Machine-learning estimates, not calculations

P4/mmm MnIr(110) on F-43m ScPtSb(110) / ML-estimated r²SCAN+rVV10 (remark: this method failed a lab check: work of separation) / W_sep: 3.19 J/m2
LaRh2(110) deposited on Ir2P(110) / ML-estimated r²SCAN+rVV10 / W_sep: 3.86 J/m2